Estimates for ideal, clean interfaces

compound & functional & remark & interfacial work of separation [J/m²] \\
\hline
rhombohedral Ti5Al2C3(0001)/orthorhombic RuB2(100) stack & ML-estimated r2SCAN+rVV10 & - & 4.74 \\
Pnma SrZrO3(010) on F-43m ZnSe(100) & ML-estimated r2SCAN+rVV10 & - & 1.2 \\
face-centered cubic Pb(100)/half-Heusler TmNiSb(110) stack & ML-estimated r2SCAN+rVV10 & this method failed a lab check: work of separation & 1.38 \\
trigonal Ti2O(0001)/trigonal SrZn2As2(10-11) stack & ML-estimated r2SCAN+rVV10 & this method failed a lab check: work of separation & 1.88 \\
orthorhombic Ge2ON2(110)/rhombohedral ZnPdF6(01-12) stack & ML-estimated r2SCAN+rVV10 & - & 1.12 \\
tetragonal Ta2Se(001)/cubic SrMg(110) stack & ML-estimated r2SCAN+rVV10 & - & 1.02 \\
cubic YMg(100)/tetragonal InGaP2(100) [zincblende (110)] stack & ML-estimated r2SCAN+rVV10 & this method failed a lab check: work of separation & 2.35 \\
full-Heusler Co2FeAl(111)/α-SrBr2(100) stack & ML-estimated r2SCAN+rVV10 & this method failed a lab check: work of separation & 0.91 \\
P42/mnm MgF2(100) on Pm-3m Ca3SnO(100) & ML-estimated r2SCAN+rVV10 & - & 0.72 \\
cubic YB12(111)/trigonal Ti6O(10-10) stack & ML-estimated r2SCAN+rVV10 & - & 6.79 \\
K(110) on top of ZrC(001) & ML-estimated r2SCAN+rVV10 & this method has passed no lab check, and failed one on pairs that react & 0.59 \\
trigonal ZrTe2(0001)/tetragonal TaP(101) stack & ML-estimated r2SCAN+rVV10 & - & 0.59 \\
hexagonal NbN(10-11)/anosovite-type Ta3N5(110) stack & ML-estimated r2SCAN+rVV10 & this method failed a lab check: work of separation & 2.86 \\
hexagonal Sc5Si3(10-10)/rhombohedral CuRhO2(01-12) stack & ML-estimated r2SCAN+rVV10 & this method failed a lab check: work of separation & 3.55 \\
orthorhombic NbB(010)/tetragonal SnO2(100) stack & ML-estimated r2SCAN+rVV10 & this method failed a lab check: work of separation & 3.91 \\
body-centered cubic Li(111)/cubic SrF2(111) stack & ML-estimated r2SCAN+rVV10 & this method failed a lab check: work of separation & 0.69 \\
body-centered cubic Nb(110)/hexagonal BeO(11-20) stack & ML-estimated r2SCAN+rVV10 & this method failed a lab check: work of separation & 1.28 \\
rhombohedral PdCoO2(01-12)/tetragonal Ta2Se(001) stack & ML-estimated r2SCAN+rVV10 & - & 0.65 \\
V(110) on BN(0001) (layered boron nitride structure) & ML-estimated r2SCAN+rVV10 & this method failed its lab check & 1.14 \\
cubic Ir(100)/trigonal Sm2O2S(01-11) stack & ML-estimated r2SCAN+rVV10 & this method failed a lab check: work of separation & 1.91 \\
I4/m Ta4N5(001) on Pm-3n Mo3Ga(100) & ML-estimated r2SCAN+rVV10 & - & 3.58 \\
tetragonal ZrH2(101)/orthorhombic Cu3Sn(100) stack & ML-estimated r2SCAN+rVV10 & - & 1.91 \\
orthorhombic V6Si5(011)/rhombohedral RbHoO2(0001) stack & ML-estimated r2SCAN+rVV10 & this method failed a lab check: work of separation & 0.39 \\
cubic Nb3Ge(111)/tetragonal Ti5Se4(100) stack & ML-estimated r2SCAN+rVV10 & - & 1.61 \\
ζ-Fe2N-type W2C(101)/face-centered cubic Ag(110) stack & ML-estimated r2SCAN+rVV10 & - & 2.6 \\
chalcopyrite CuInTe2(110)/orthorhombic YF3(010) stack & ML-estimated r2SCAN+rVV10 & - & 0.33 \\
α-W(110)/hexagonal TaSi2(10-11) stack & ML-estimated r2SCAN+rVV10 & - & 4.55 \\
rhombohedral RbNdS2(10-11)/cubic SiGe(110) stack & ML-estimated r2SCAN+rVV10 & - & 0.77 \\
cubic NbC(100)/hexagonal MgTe(10-10) stack & ML-estimated r2SCAN+rVV10 & this method failed a lab check: work of separation & 0.67 \\
cubic K2Se(111)/zinc-blende AgI(100) stack & ML-estimated r2SCAN+rVV10 & - & 0.48 \\
rhombohedral RbSmO2(0001)/scheelite ZrGeO4(112) stack & ML-estimated r2SCAN+rVV10 & - & 0.71 \\
L21 Co2MnSn(110)/hexagonal NbB2(10-11) stack & ML-estimated r2SCAN+rVV10 & - & 3.5 \\